At the ML-r2SCAN+rVV10 level, Os(0001) bonded to TiB(210) (FeB structure) (remark: this method failed a lab check) shows a work of separation of 5.15 J/m². According to ML-r2SCAN+rVV10, Tl(0001) bonded to B-terminated MgB2(0001) (aluminium diboride structure) (remark: this method failed a lab check) has a work of separation of 1.89 J/m². According to ML-r2SCAN+rVV10, Y(0001) bonded to ZnGa2O4(001) (spinel structure) (remark: this method failed a lab check) has a work of separation of 3.13 J/m². According to ML-r2SCAN+rVV10, Fe(110) on NiGe(111) (MnP structure) (remark: this method failed a lab check) has a work of separation of 3.51 J/m².